Surrogate-model predictions

Compound	Symmetry	Case	Method	Remark	Result
wurtzite BeO	-	interstitial C diffusion, neutral	estimated DFT-r2SCAN	-	migration barrier 1.89 eV
hafnon (HfSiO4)	-	complex formed by a Ge-on-Si substitution and a Zn-on-Si substitution (GeSi–ZnSi)	estimated DFT-HSE06	-	binding energy of the complex (Fermi level at the valence band maximum, > 0 is attractive) -0.13 eV
rhombohedral AlLaO3	-	interstitial Au diffusion, +3 charge state	estimated DFT-HSE06	-	migration barrier 2.22 eV
alpha-Al2O3	R-3c	complex formed by a Be-on-Al substitution and a Fe-on-Al substitution (BeAl–FeAl)	estimated DFT-HSE06	-	binding energy of the complex ((Be_Al–Fe_Al) (q = -3) formed from Be_Al (q = -1) + Fe_Al (q = -2), > 0 is attractive) -0.73 eV
C	Fd-3m	complex formed by substitutional P and interstitial vanadium	surrogate DFT-HSE06	shallow levels aren't counted	charge-state transition level (0/−1) referenced to the VBM 5.16 eV
ZnSe	-	complex formed by interstitial O and a Se interstitial (O_i–Se_i)	surrogate DFT-HSE06	shallow levels aren't counted	charge-state transition level (+2/+1) referenced to the VBM 0.27 eV
SiC	F-43m	Ru migration by the interstitial mechanism, 3C, charge +1	ML-DFT-r2SCAN	-	migration barrier 2.08 eV
monoclinic ZrO2	P21/c	As on O's site next to Ta on Zr's site	surrogate DFT-HSE06	-	binding energy of the complex ((As_O–Ta_Zr) (q = +6) formed from As_O (q = +5) + Ta_Zr (q = +1), > 0 is attractive) -0.68 eV